Estimates for ideal, clean interfaces

compound	method	work of separation per unit area [J/m2]
cubic SiGe(110) grown on antifluorite K2Te(110)	ML-predicted r²SCAN+rVV10	0.66